crystal & space group & theory & shear modulus of elasticity [GPa] \\
\hline
rhombohedral Ca$_2$YZr$_2$Cu$_9$Hg$_7$ & R3m, no. 160 & ML-r2SCAN & 32.5 \\
orthorhombic calcium silicide (Ca$_3$Si$_4$) & Immm, no. 71 & ML-r2SCAN & 42.4 \\